Calculated results with some random noise added

A C–C defect pair (C_Al–C_O) in α-Al2O3 (space group R-3c) was studied in approximate HSE06 (remark: C_Al–C_O(+5) may not be converged; the host may rearrange around C_Al–C_O(+5); C_O(+4) may not be converged; a level of C_Al–C_O may be missing), where its pair binding energy for (C_Al-C_O)[+5] from C_Al[+1] + C_O[+4] (positive if bound) equals 3.33 eV.
A Hf–O defect pair (Hf_Si–O_i) in quartz (SiO2) (space group P3221) was studied in approximate HSE06, where its pair binding energy for (Hf_Si-O_i)[0] from Hf_Si[0] + O_i[0] (positive if bound) equals 0.47 eV.
A F–F defect pair (F_O–F_i) in bixbyite In2O3 was studied in approximate HSE06 (remark: F_i can rearrange into a lower defect), where its pair binding energy for neutral defects (positive if bound) equals 2.91 eV.
A Cl–O defect pair (Cl_C–O_i) in 4H-SiC was studied in approximate HSE06, where its pair binding energy for (Cl_C-O_i)[-1] from Cl_C[+1] + O_i[-2] (positive if bound) equals 2.5 eV.
An Al–vacancy defect pair (Al_Y–v_O) in cubic Y2O3 (space group Ia-3) was studied in approximate HSE06, where its pair binding energy for neutral defects (positive if bound) equals 0.56 eV.
A Cl–Li defect pair (Cl_O–Li_Ga) in beta-Ga2O3 was studied in approximate HSE06 (remark: the host may rearrange around Cl_O–Li_Ga(+2)), where its pair binding energy for (Cl_O-Li_Ga)[+2] from Cl_O[+1] + Li_Ga[+1] (positive if bound) equals 0.98 eV.
An Al–S defect pair (Al_Hf–S_O) in baddeleyite-type HfO2 was studied in approximate HSE06 (remark: a level of Al_Hf–S_O may be missing), where its pair binding energy for (Al_Hf-S_O)[+3] from Al_Hf[-1] + S_O[+4] (positive if bound) equals 3.98 eV.
In on Zn's site next to a vacancy of O in wurtzite ZnO (space group P63mc) was studied in approximate HSE06, where its pair binding energy for (In_Zn-v_O)[+1] from In_Zn[+1] + v_O[0] (positive if bound) equals 0.45 eV.
Within approximate HSE06, a Li–P defect pair (Li_Ga–P_N) in GaN (remark: Li_Ga–P_N can rearrange into a lower defect) is found to have a pair binding energy for (Li_Ga-P_N)[-2] from Li_Ga[-2] + P_N[0] (positive if bound) of 0.62 eV.
A Ga–Si defect pair (Ga_As–Si_As) in GaAs was studied in approximate HSE06, where its pair binding energy for neutral defects (positive if bound) equals 0.72 eV.
Within approximate HSE06, an Al–W defect pair (Al_Hf–W_Hf) in monoclinic ordered Hf0.5Zr0.5O2 (space group Pc) (ordered alloy) is found to have a pair binding energy for (Al_Hf-W_Hf)[+2] from Al_Hf[0] + W_Hf[+2] (positive if bound) of 0.84 eV.
A H–H defect pair (H_i–H_i) in h-BN was studied in approximate HSE06 (remark: H_i–H_i(+2) is lower with its parts further apart), where its pair binding energy for (H_i-H_i)[+2] from H_i[+1] + H_i[+1] (positive if bound) equals -1.16 eV.
Within approximate HSE06, In on Sn's site next to Sb on Sn's site in rutile SnO2 (space group P42/mnm) is found to have a pair binding energy for (In_Sn-Sb_Sn)[+1] from In_Sn[0] + Sb_Sn[+1] (positive if bound) of 0.49 eV.